# Values estimated by a neural network for known or invented materials

Task: estimate the ML-r2SCAN+U shifted to the HSE06 gap result for Mn3Al7O13Cl in F-43c.
Answer: photon energy hν at the 10 per micron onset of direct absorption 6.45 eV

Q: What does ML-r2SCAN+rVV10 shifted to the HSE06 gap give for NaPbSbS4 in P2_1/m?
A: The photon energy hν at the 10 per micron onset of direct absorption is 2.99 eV.

Q: What does ML-r2SCAN shifted to the HSE06 gap give for SrIn2(P2O7)2 in C2/c?
A: The photon energy hν at the 10 per micron onset of direct absorption is 7.53 eV.

Q: What does ML-r2SCAN shifted to the HSE06 gap give for Ga2GeO5 in P-1?
A: The photon energy hν at the 10 per micron onset of direct absorption is 5.76 eV.

Q: What does ML-r2SCAN shifted to the HSE06 gap + spin-orbit coupling give for Sr3Ti2Tl4SnS10 in P1?
A: The photon energy hν at the 10 per micron onset of direct absorption is 2.55 eV.

Q: What does ML-r2SCAN+rVV10 shifted to the HSE06 gap give for POAt in P4/nmm?
A: The photon energy hν at the 10 per micron onset of direct absorption is 2.07 eV.

Task: estimate the ML-r2SCAN shifted to the HSE06 gap result for KCaHCl2 in P4/nmm.
Answer: photon energy hν at the 10 per micron onset of direct absorption 6.13 eV

Q: What does ML-r2SCAN shifted to the HSE06 gap give for FeAg2Br11 in Ibam?
A: The photon energy hν at the 10 per micron onset of direct absorption is 1.87 eV.

Q: What does ML-r2SCAN+rVV10 shifted to the HSE06 gap give for C2Br8RbClN4S2 in C2/c?
A: The photon energy hν at the 10 per micron onset of direct absorption is 3.66 eV.

Q: What does ML-r2SCAN+rVV10 shifted to the HSE06 gap give for CsInCuSiTe4 in P-1?
A: The photon energy hν at the 10 per micron onset of direct absorption is 2.39 eV.

Task: estimate the ML-r2SCAN+rVV10 shifted to the HSE06 gap result for Be2(O2)Cl3 in C2/m.
Answer: photon energy hν at the 10 per micron onset of direct absorption 5.39 eV

Q: What does ML-r2SCAN+rVV10 shifted to the HSE06 gap give for S18H13P3O3 in P-1?
A: The photon energy hν at the 10 per micron onset of direct absorption is 4.39 eV.

Q: What does ML-r2SCAN+rVV10 shifted to the HSE06 gap give for BaSr4CaP4 in P2_1/c?
A: The photon energy hν at the 10 per micron onset of direct absorption is 2.46 eV.

Task: estimate the ML-r2SCAN+U shifted to the HSE06 gap result for BaDyZn7CoO11 in P2/c.
Answer: photon energy hν at the 10 per micron onset of direct absorption 3.78 eV

Q: What does ML-r2SCAN shifted to the HSE06 gap give for Ba2PtCBr2N4O7 in Pmm2?
A: The photon energy hν at the 10 per micron onset of direct absorption is 3.53 eV.

Q: What does ML-r2SCAN+rVV10 shifted to the HSE06 gap give for C10H12O14Al2 in P-1?
A: The photon energy hν at the 10 per micron onset of direct absorption is 4.83 eV.